Surrogate-model predictions

compound & theory & remark & work of separation (WoS) [J m⁻²] \\
\hline
body-centered cubic Na(110) grown on orthorhombic NbB(111) & ML-estimated r2SCAN+rVV10 & - & 1.35 \\
face-centered cubic Pt(110) grown on tetragonal Sn(101) & ML-estimated r2SCAN+rVV10 & - & 3.8 \\
hexagonal PtSb(10-10) grown on PuBr3-type DyCl$_{3}$(010) & ML-estimated r2SCAN+rVV10 & this method failed a lab check: work of separation & 0.22 \\
cubic ZrC(100) grown on hexagonal Pt$_{2}$Ge(10-10) & ML-estimated r2SCAN+rVV10 & - & 2.82 \\